Estimates for ideal, clean interfaces

* P63/mmc Co(10-10) on Fm-3m Co2FeAl(100): estimated r2SCAN+rVV10 work of separation 4.45 J/m²
* Pm-3m SrHg(100) on Fm-3m Co(100): estimated r2SCAN+rVV10 work of separation 2.15 J/m²
* cubic K2Te(110)/hexagonal WSe2(0001) interface: estimated r2SCAN+rVV10 work of separation 0.28 J/m²
* Pm-3m VTc(100) on Fm-3m HfO2(111): estimated r2SCAN+rVV10 (remark: this method failed a lab check: work of separation) work of separation 2.62 J/m²
* Fm-3m LaSb(100) on I4/mmm VNi3(001): estimated r2SCAN+rVV10 work of separation 2.37 J/m²
* rhombohedral RbLaS2(10-11)/trigonal SnS2(0001) interface: estimated r2SCAN+rVV10 work of separation 0.24 J/m²
* tetragonal WB(001)/tetragonal RuO2(110) interface: estimated r2SCAN+rVV10 work of separation 2.6 J/m²
* CuAu(101) deposited on GeO2(110) (rutile structure): estimated r2SCAN+rVV10 (remark: this method failed a lab check: a work of adhesion's change between two substrates) work of separation 0.92 J/m²
* Ba(110) deposited on ZrC(001) (rock salt structure): estimated r2SCAN+rVV10 (remark: this method has passed no lab check, and failed one on pairs that react) work of separation 1.14 J/m²
* cubic V(100)/hexagonal MoP(10-11) interface: estimated r2SCAN+rVV10 work of separation 4.51 J/m²
* hexagonal Pd2Si(0001)/cubic TaIr3(111) interface: estimated r2SCAN+rVV10 work of separation 4.02 J/m²
* cubic Pd(110)/tetragonal Zn3P2(100) interface: estimated r2SCAN+rVV10 (remark: this method failed a lab check: work of separation) work of separation 3.13 J/m²
* hexagonal RhTe(10-10)/orthorhombic ZrPtGe(001) interface: estimated r2SCAN+rVV10 work of separation 1.5 J/m²
* orthorhombic Ru5Si3(110)/cubic InSb(110) interface: estimated r2SCAN+rVV10 (remark: this method failed a lab check: work of separation) work of separation 2.42 J/m²
* orthorhombic PrScO3(100)/hexagonal ZnO(11-20) interface: estimated r2SCAN+rVV10 work of separation 1.59 J/m²
* hexagonal TaS2(0001)/rhombohedral NiS(10-11) interface: estimated r2SCAN+rVV10 work of separation 0.5 J/m²
* orthorhombic Cu3Al(001)/tetragonal TaMoN(001) interface: estimated r2SCAN+rVV10 work of separation 1.79 J/m²
* Y(0001) deposited on PbO(001) (litharge structure): estimated r2SCAN+rVV10 (remark: this method failed a lab check: a work of adhesion's change between two substrates) work of separation 0.73 J/m²
* Ni(111) deposited on YSi(010) (CrB structure): estimated r2SCAN+rVV10 (remark: this method has passed no lab check, and failed one on pairs that react) work of separation 3.06 J/m²
* tetragonal Nb3B2(100)/tetragonal TbPO4(100) interface: estimated r2SCAN+rVV10 (remark: this method failed a lab check: work of separation) work of separation 1.84 J/m²
* rhombohedral PdCoO2(0001)/tetragonal Mo5Si3(101) interface: estimated r2SCAN+rVV10 work of separation 5.46 J/m²
* Pm-3n V3Sn(110) on Pm-3n Mo3Si(110): estimated r2SCAN+rVV10 work of separation 6.79 J/m²
* cubic TbAs(100)/orthorhombic SrN6(001) interface: estimated r2SCAN+rVV10 (remark: this method failed a lab check: work of separation) work of separation 0.58 J/m²
* cubic ZnAl2O4(100)/cubic LiBr(100) interface: estimated r2SCAN+rVV10 work of separation 1.08 J/m²
* tetragonal Nb3Si2(100)/hexagonal Nb3S4(10-10) interface: estimated r2SCAN+rVV10 work of separation 2.99 J/m²
* cubic Pt(111)/hexagonal NbB2(10-11) interface: estimated r2SCAN+rVV10 work of separation 4.03 J/m²
* TiSi2(111) [Fddd]/tetragonal Ti2N(210) interface: estimated r2SCAN+rVV10 work of separation 3.41 J/m²
* rhombohedral PtCoO2(0001)/cubic ZrMo2(111) interface: estimated r2SCAN+rVV10 work of separation 7.07 J/m²
* hexagonal CdBr2(0001) [4H polytype]/rhombohedral NdAlO3(0001) interface: estimated r2SCAN+rVV10 work of separation 0.34 J/m²
* P-4m2 CdZnTe2(100) [zincblende (110)] on Fd-3m Si(110): estimated r2SCAN+rVV10 work of separation 1.29 J/m²
* C2/c GdNbO4(010) on I-42d MgGeAs2(100): estimated r2SCAN+rVV10 work of separation 0.64 J/m²
* orthorhombic Cu2MgSiSe4(010)/orthorhombic YCuS2(100) interface: estimated r2SCAN+rVV10 work of separation 0.75 J/m²